Estimates for ideal, clean interfaces

ML-r2SCAN+rVV10 run on tetragonal XeF2(101)/PbFCl-type LaSF(101) interface finished: ideal work of separation (W_sep) = 1.09 J/m2
ML-r2SCAN+rVV10 run on I4/mmm HfH2(112) on Fm-3m Ir(100) finished: ideal work of separation (W_sep) = 4.3 J/m2